{"compound": "K2Ca2(SO3)Cl4", "space_group": "P21/m", "method": "ML-HSE", "optical polarizability [Å³ per formula unit]": 22.3}